Surrogate-model predictions

- P3̄m1 titanium diselenide (0001) deposited on Im3̄m tungsten(100): ML-estimated r2SCAN+rVV10 W_sep 2.4 J/m^2
- P3₁21 tellurium(101̄0) deposited on P4̄3m Cu₃VS₄(110): ML-estimated r2SCAN+rVV10 W_sep 0.7 J/m^2
- Ag(111) on SnO(001) (litharge structure): ML-estimated r2SCAN+rVV10 (remark: this method failed a lab check: a work of adhesion's change between two substrates) W_sep 0.9 J/m^2
- P6₃mc lead iodide (0001) deposited on I4/m digallium pentatelluride (100): ML-estimated r2SCAN+rVV10 W_sep 0.2 J/m^2
- I41/a SrAu2O4(110) on Amm2 BaTiO3(010): ML-estimated r2SCAN+rVV10 W_sep 1.5 J/m^2
- Fm-3m PrH2(110) on P4/mmm TaRu(110): ML-estimated r2SCAN+rVV10 W_sep 2.5 J/m^2
- P3̄m1 titanium diselenide (0001) deposited on R3̄m SmSI(0001): ML-estimated r2SCAN+rVV10 (remark: this method failed a lab check: work of separation) W_sep 0.2 J/m^2
- Fm3̄m platinum(111) deposited on P6₃mc gallium nitride (101̄0): ML-estimated r2SCAN+rVV10 (remark: this method failed a lab check: work of separation) W_sep 2.5 J/m^2
- P3̄m1 tantalum hemicarbide (0001) deposited on F4̄3m cadmium telluride (110): ML-estimated r2SCAN+rVV10 (remark: this method failed a lab check: work of separation) W_sep 2 J/m^2
- Fm-3m Co2MnSi(111) on Pnma GeSe(100): ML-estimated r2SCAN+rVV10 (remark: this method failed a lab check: work of separation) W_sep 2.4 J/m^2
- CoAl(110) on Ti2N(101) (anti-rutile structure): ML-estimated r2SCAN+rVV10 (remark: this method has passed no lab check, and failed one on pairs that react) W_sep 3.1 J/m^2
- Cmcm yttrium monosilicide (001) deposited on P6/mmm ytterbium disilicide (101̄1): ML-estimated r2SCAN+rVV10 W_sep 1.6 J/m^2